Machine-learning estimates for real and hypothetical materials (not calculations):

We ran ML-r2SCAN on LiTa10Mn8Cr2Cu3 (space group C2/m) and found that its slope of ln(magnetic moment) vs. ln(volume) is 2.22. We ran ML-r2SCAN on Pd₃Ru₄In intermetallic (space group #166) and found that its slope of ln(magnetic moment) vs. ln(volume) is 4.98. When Cr₁₇AgB₂IrPt (space group #164) is calculated with ML-r2SCAN, the slope of ln(magnetic moment) vs. ln(volume) is 2.17. When Ni2SbSe2 (space group P63/mmc) is calculated with ML-r²SCAN+rVV10, the slope of ln(magnetic moment) vs. ln(volume) is 3.58. We ran ML-r2SCAN on the holmium iridium silicide Ho₈Ir₇Si (space group #221) (remark: 4f moments left out) and found that its slope of ln(magnetic moment) vs. ln(volume) is 5.25. We ran ML-r2SCAN on Ru₅Ir₃ intermetallic (space group #65) and found that its slope of ln(magnetic moment) vs. ln(volume) is 8.36. We ran ML-r²SCAN+U on the potassium manganese vanadium oxide K₂MnV₂O₇ (space group #14) and found that its slope of ln(magnetic moment) vs. ln(volume) is 0.02. When OsMn₇ intermetallic (space group #225) is calculated with ML-r2SCAN, the slope of ln(magnetic moment) vs. ln(volume) is 0.84. When TeIrMg (space group #216) is calculated with ML-r2SCAN, the slope of ln(magnetic moment) vs. ln(volume) is 2.55. We ran ML-r2SCAN on the strontium copper silicide SrCu₃Si₂ (space group #191) and found that its slope of ln(magnetic moment) vs. ln(volume) is 0.82. We ran ML-r2SCAN on Sr₂CuO₂Br₂ (space group #139) and found that its slope of ln(magnetic moment) vs. ln(volume) is 0.01. When the calcium magnesium cobalt fluoride CaMgCoF₆ (space group #102) is calculated with ML-r²SCAN+U, the slope of ln(magnetic moment) vs. ln(volume) is 0.01. We ran ML-r2SCAN on CsBa₂CuAg₂Au₂ (space group #156) and found that its slope of ln(magnetic moment) vs. ln(volume) is -0.68. When CoPt₂Al₄ intermetallic (space group #166) is calculated with ML-r2SCAN, the slope of ln(magnetic moment) vs. ln(volume) is 3.11. We ran ML-r²SCAN+U on the tin chromium oxide SnCr₂O₅ (space group #15) and found that its slope of ln(magnetic moment) vs. ln(volume) is 0.22. We ran ML-r²SCAN+U on Cs6Na5Tl4Cr5O20 (space group C2) and found that its slope of ln(magnetic moment) vs. ln(volume) is 0.05. When Ni₃Sb₄O₆F₆ (space group #160) is calculated with ML-r²SCAN+U, the slope of ln(magnetic moment) vs. ln(volume) is 0.05. We ran ML-r2SCAN on Ca₃Al₁₆Fe₃Pt₂ intermetallic (space group #121) and found that its slope of ln(magnetic moment) vs. ln(volume) is 2.97. We ran ML-r2SCAN on V₆LiBi intermetallic (space group #200) and found that its slope of ln(magnetic moment) vs. ln(volume) is 3.38. We ran ML-r2SCAN on the magnesium ruthenium oxide MgRuO₃ (space group #204) and found that its slope of ln(magnetic moment) vs. ln(volume) is 0.36. When Fe₂AlAg₄Cu intermetallic (space group #99) is calculated with ML-r2SCAN, the slope of ln(magnetic moment) vs. ln(volume) is 0.47. When the manganese ruthenium germanide Mn₄Ru₇Ge₆ (space group #229) is calculated with ML-r2SCAN, the slope of ln(magnetic moment) vs. ln(volume) is 0.59. We ran ML-r2SCAN on Dy₅Cu₅As₆N₄ (space group #123) (remark: 4f moments left out) and found that its slope of ln(magnetic moment) vs. ln(volume) is 1.30. When Y₃Cr intermetallic (space group #123) is calculated with ML-r2SCAN, the slope of ln(magnetic moment) vs. ln(volume) is 0.49.